Rough figures, taken from calculations and perturbed at random.

The approximate DFT-r2SCAN functional places the upper limit on E_mig for 3D diffusion for ruthenium diffusing interstitially in GeO2 (germanium(IV) oxide) (P42/mnm, rutile, +2 charge state) at about 2.9 eV.
Note on a bilayer with BiOBr on top of Bi2Te3 (remark: this method failed a lab check: barrier for holes): valence band offset ΔEv (positive if lower in BiOBr) with approximate r²SCAN+rVV10 with HSE06 band edges is about 1.97 eV.
Approximate DFT-HSE06 puts the Eb (positive means attraction) for neutral pair from neutral constituents for the H_i-Mg_Si associate in 4H-carborundum at about 4.00 eV.
For the carbon–vacancy pair moving on the oxygen sublattice in Ga2O3 (gallium sesquioxide) (C2/m, β-phase, neutral), the migration energy along [0 1 0] at the approximate DFT-r2SCAN level of theory is about 2.83 eV.
